# Predictions of a model fitted to DFT for possibly hypothetical materials

With ML-r2SCAN+rVV10, we obtain for In$_3$Te (Imm2, No. 44) a formation energy of -0.15 eV/atom.

With ML-r²SCAN, we obtain for the crystalline Ir–a-HfSiO$_4$ interface (remark: a learned potential made the glass; this method failed a lab check) an effective work function of 5.41 eV.